Values estimated by a neural network:

| formula | space group | functional | enthalpy of formation [eV/atom] |
|---|---|---|---|
| monoclinic InSSe | C2/m, monoclinic | ML-HSE06 hybrid DFT | -0.5 |